Surrogate-model predictions

{"compound": "zinc-blende GaAs", "system": "complex of a Cu atom occupying a Ga site and a Fe atom at an interstitial site", "method": "surrogate HSE06", "remark": "shallow levels aren't counted", "E(0/-1) − E_VBM [eV]": 0.36}
{"compound": "α-quartz SiO2", "space_group": "P3221", "system": "K on Si's site next to Te on O's site", "method": "ML-predicted HSE06", "binding energy for all-neutral constituents [eV]": 5.39}
{"compound": "hexagonal La2O3", "space_group": "P-3m1", "system": "C_i defect with the Sn_La substitutional defect as its nearest neighbour", "method": "ML-HSE06", "remark": "shallow levels aren't counted", "position of the -3/-5 level above the VBM [eV]": 5.14}
{"compound": "m-ZrO2", "system": "nearest-neighbour configuration of one Y atom in place of a host Zr atom and the Co_i defect", "method": "ML-estimated HSE06", "remark": "shallow levels aren't counted", "transition level above valence band (-1/-2) [eV]": 5.01}
{"compound": "diamond cubic Si", "space_group": "Fd-3m", "system": "Zn on the Si sublattice as a nearest neighbour of Mg occupying one Si site", "method": "ML-HSE06", "binding energy (positive if they attract) (between neutral defects) [eV]": 1.91}
{"compound": "ZrSiO4", "space_group": "I41/amd", "system": "nearest-neighbor pair of the Zr vacancy and Be replacing a Si atom", "method": "estimated HSE06", "remark": "shallow levels aren't counted", "thermodynamic -4/-6 level above the valence band [eV]": 3}
{"compound": "4H-SiC", "space_group": "P63mc", "system": "Cl atom occupying a C site paired with an extra, interstitial Ni atom", "method": "ML-HSE06", "binding energy (positive if they attract) (Cl_C(-1) + Ni_i(0) → Cl_C–Ni_i(-1)) [eV]": 1.12}
{"compound": "Sc2O3", "system": "Ge atom at an interstitial site in the +4 charge state, bixbyite", "method": "estimated HSE06", "diffusion barrier [eV]": 2.06}
{"compound": "wurtzite GaN", "system": "O_N substitution paired with interstitial Be", "method": "ML-HSE06", "fixed-charge binding energy (q = +3) [eV]": -1.23}
{"compound": "wurtzite ZnO", "system": "Ag on Zn's site next to C on O's site", "method": "estimated HSE06", "binding energy (positive if they attract) (Fermi level at mid-gap) [eV]": 1.35}
{"compound": "rhombohedral YOF", "system": "As_int [-1]", "method": "ML-estimated HSE06", "energy barrier for diffusion (excluding formation) [eV]": 1.1}
{"compound": "cuprite (Cu2O)", "system": "single Ca atom replacing Cu and Ti occupying one Cu site side by side", "method": "ML-HSE06", "E_B (neutral) [eV]": 1.06}